# Estimates from a network trained on simulations for real and hypothetical materials (not simulated directly)

ML-r2SCAN+rVV10 predicts that a neutral Ba vacancy in Ba2PbTe3 (Immm) (Ba-rich) has a formation energy of 6.45 eV.
ML-r²SCAN gives a neutral vacant oxygen site (VO) in Rb<sub>4</sub>NiO (C2/c) (O-rich) a formation energy of 4.24 eV.
ML-r²SCAN gives a neutral vacant nitrogen site (VN) in wurtzite-derived cadmium tin nitride (N-rich) a formation energy of 0.44 eV.
ML-r²SCAN gives a neutral vacant zinc site (VZn) in Sc<sub>4</sub>ZnPd<sub>5</sub> (P4/mmm) (Zn-rich) a formation energy of 1.34 eV.
ML-r²SCAN predicts that a neutral vacant magnesium site (VMg) in Sr<sub>2</sub>Mg<sub>3</sub>S<sub>5</sub> (Pmn2<sub>1</sub>) (Mg-rich) has a formation energy of 4.93 eV.
ML-r²SCAN predicts that a neutral vacant oxygen site (VO) in BaCuP<sub>2</sub>O<sub>7</sub> (P-1) (O-rich) has a formation energy of 3.89 eV.
ML-r²SCAN predicts that a neutral vacant sulfur site (VS) in OsZr<sub>4</sub>S<sub>8</sub> (R-3m) (S-rich) has a formation energy of 3.11 eV.
ML-r²SCAN predicts that a neutral vacant molybdenum site (VMo) in Ba<sub>2</sub>SrMoO<sub>6</sub> (Fm-3m) (Mo-rich) has a formation energy of 14.70 eV.
ML-r²SCAN gives a neutral vacant strontium site (VSr) in Na<sub>2</sub>SrCdAs<sub>2</sub> (Pmc2<sub>1</sub>) (Sr-rich) a formation energy of 3.89 eV.
ML-r2SCAN+rVV10 predicts that a neutral vacant bismuth site (VBi) in MgBi<sub>2</sub>Te<sub>4</sub> (R-3m) (Bi-rich) has a formation energy of 2.14 eV.
ML-r²SCAN predicts that a neutral Fe vacancy in HfZrFeSi2 (C2/m) (Fe-rich) has a formation energy of 1.29 eV.
ML-r2SCAN+rVV10 predicts that the neutral point defect Va_S in monoclinic Na2HgSnTe2S2 (C2) (S-rich conditions) has a formation energy of 1.51 eV.